Task: estimate the ML-r²SCAN+rVV10 with HSE06 band edges result for the In(101)/single-layer MoTe2 junction (remark: this method failed a lab check).
Answer: barrier height Φ_Bn 0.4 eV

Q: What does ML-r²SCAN+rVV10 with HSE06 band edges give for the NiSi2(111)/single-layer GaTe junction (remark: this method failed a lab check)?
A: The barrier height Φ_Bn is 0.9 eV.

Q: What does ML-r²SCAN+rVV10 with HSE06 band edges give for the NiTe2/single-layer PtTe2 junction (remark: this method failed a lab check)?
A: The barrier height Φ_Bn is 0.6 eV.

Task: estimate the ML-r²SCAN+rVV10 with HSE06 band edges result for the Os(10-10)/single-layer HfSe2 junction (remark: this method failed a lab check).
Answer: barrier height Φ_Bn 0.4 eV

Task: estimate the ML-r²SCAN+rVV10 with HSE06 band edges result for the Zn(0001)/single-layer MoSe2 junction (remark: this method failed a lab check).
Answer: barrier height Φ_Bn 0.6 eV

Task: estimate the ML-r²SCAN+rVV10 with HSE06 band edges result for the Ta(110)/single-layer GaSe junction (remark: this method failed a lab check).
Answer: barrier height Φ_Bn 1.6 eV

Q: What does ML-r²SCAN+rVV10 with HSE06 band edges give for the NiAl(110)/single-layer PdS2 junction (remark: this method failed a lab check)?
A: The barrier height Φ_Bn is 0.8 eV.

Task: estimate the ML-r²SCAN+rVV10 with HSE06 band edges result for monolayer ZrS2 on PtTe (remark: this method failed a lab check).
Answer: barrier height Φ_Bn 0.3 eV

Q: What does ML-r²SCAN+rVV10 with HSE06 band edges give for the Tl(0001)/single-layer ZrSe2 junction (remark: this method failed a lab check)?
A: The barrier height Φ_Bn is 0.2 eV.

Q: What does ML-r²SCAN+rVV10 with HSE06 band edges give for the VN(100)/single-layer WS2 junction (remark: this method failed a lab check)?
A: The barrier height Φ_Bn is 0.3 eV.

Task: estimate the ML-r²SCAN+rVV10 with HSE06 band edges result for the PdTe2/single-layer MoSi2N4 junction (remark: this method failed a lab check).
Answer: barrier height Φ_Bn 1.1 eV

Q: What does ML-r²SCAN+rVV10 with HSE06 band edges give for the Cd(0001)/single-layer BiOI junction (remark: this method failed a lab check)?
A: The barrier height Φ_Bn is -0.5 eV.